tetragonal PrPS₄ (I4₁/acd) / ML-GW (G₀W₀@r2SCAN) (remark: 4f levels left out) / predicted bandgap 4.1 eV
La3RhPd (P4/nmm), (001) surface / ML-RPBE / RPBE adsorption energy of CO -1.6 eV
Ca₂N/1L-SnO / ML-r2SCAN+rVV10 with HSE06 band edges (remark: this method failed a lab check) / Schottky barrier to the conduction band 1.6 eV
tetragonal Ag₂BeSiSe₄ (I4̄), Pd-for-Be substitution / ML-HSE06 (remark: further charges may be stable) / (0/1+) charge transition level above the VBM 0.2 eV
CdZnTe₂(110)/HfRh₃ interface / ML-r²SCAN / interfacial energy γ 0.7 J/m^2
amorphous Sr53Y28Si19 oxide / ML-r2SCAN with HSE06's shift (remark: a learned potential made the glass; this method failed a lab check) / predicted optical band gap E_g from the Tauc plot 4.9 eV
orthorhombic CaZn₂O₃ (Cmc2₁) / ML-r2SCAN+rVV10 / predicted bandgap 2.2 eV
R-3c InF3(0001) on Fd-3m C(110) / ML-r2SCAN+rVV10 with HSE06 band edges / valence-band offset (InF₃ minus C) -3.3 eV
orthorhombic Mn₅AgAs₂ (Amm2) / ML-r2SCAN+rVV10 / formation energy per atom -0.2 eV atom⁻¹
Ta2WCo3Ga2As (C222), Ga vacancy / ML-HSE06 (remark: further charges may be stable) / (0/1+) charge transition level above the VBM 0.7 eV
hexagonal Sr₃W₂O₉ (P6₃/mmc) / ML-r²SCAN / static ε_r 26
crystalline Mg₃In/Al₂O₃, with 2 interfacial O atoms per nm² / ML-r²SCAN (remark: a learned potential made the glass) / unrelaxed work of separation 2.3 J/m^2
monolayer BiOCl on VTe2 / ML-r2SCAN+rVV10 with HSE06 band edges (remark: this method failed a lab check) / Schottky barrier to the conduction band 0.2 eV
orthorhombic NaHf₂N₃(110) (Pbcn) / ML-r²SCAN / E_vac − E_VBM 3.9 eV
rhombohedral Sc₃CHS₂ (R3m), neutral vacant S site, S-rich conditions / ML-r2SCAN+rVV10 / energy of formation 4.3 eV
Pnma NiSi(011) on Fm-3m CsF(110) / ML-r2SCAN+rVV10 (remark: this method failed a lab check) / work of separation 0.8 J/m^2
Al(111)/1L-BiOBr / ML-r2SCAN+rVV10 / unrelaxed work of separation W_sep 0.3 J/m^2
tetragonal KFeB₃As(001) (I4/mmm) / ML-r²SCAN / surface energy per unit area 0.3 J/m^2
SAl3 (I4/mmm) / ML-r2SCAN, quasi-harmonic to first order / r²SCAN orientation-averaged coefficient of linear thermal expansion at room temperature 19 ×10⁻⁶ K⁻¹
interface between Cu(111) and TiO₂(001) (brookite structure) / ML-r2SCAN+rVV10 with HSE06 band edges / Schottky barrier to the conduction band 0.5 eV
rhombohedral LiMg₂IO₆ (R3), neutral vacant O site, O-rich conditions / ML-r²SCAN / energy of formation 2.3 eV
trigonal Li₅Nb₃Ag₂F₂₂(101̄0) (P3̄1c) / ML-r²SCAN / E_vac − E_VBM 6.4 eV
Sn(100) on AlF3(10−10) (rhombohedral trifluoride structure) / ML-r2SCAN+rVV10 with HSE06 band edges / Schottky barrier to the conduction band 1.9 eV
triclinic Lu₂Mn₉Co₂O₂₀ (P1) / ML-r2SCAN+U / incompressibility 159 GPa
glassy In–Se–S (57 at.% In, 24 at.% Se and 19 at.% S) / ML-r2SCAN+rVV10 (remark: a learned potential made the glass) / formation energy per atom (E_form) -0.4 eV atom⁻¹
tetragonal Ag₂CdSnS₄ (I4̄2m), N-for-S substitution / ML-r2SCAN+rVV10 with HSE06 band edges (remark: further charges may be stable) / (1-/0) charge transition level above the VBM 0.7 eV
rhombohedral Bi₃InSe₆ (R3m) / ML-HSE06 + SOC / CBM effective mass 0.20 m_0
Cr3Ge on GaAs(001) / ML-r2SCAN with HSE06 band edges (remark: this method failed a lab check) / Schottky barrier to the conduction band 0.7 eV
rhombohedral La₅Sn₈IrPd₂Ru₆ (R3m) / ML-r²SCAN / ħω_p 2.4 eV
cubic PuRh₃C(310) (Pm3̄m) / ML-PBEsol / E_vac − E_F 3.9 eV
Al₀.₁₂₅Ga₀.₈₇₅As₀.₈₇₅P₀.₁₂₅/AlGaAs (Al content 56.25%) heterojunction, strained to In₀.₂₅Ga₀.₇₅As (001) / ML-HSE06 + SOC (remark: this method failed a lab check) / valence-band offset (Al₀.₁₂₅Ga₀.₈₇₅As₀.₈₇₅P₀.₁₂₅ minus Al₀.₅₆₂₅Ga₀.₄₃₇₅As) 0.2 eV
face-centered cubic Zn, dilute-limit As incorporation / ML-r²SCAN / heat of solution with respect to the pure elemental solute 0.7 eV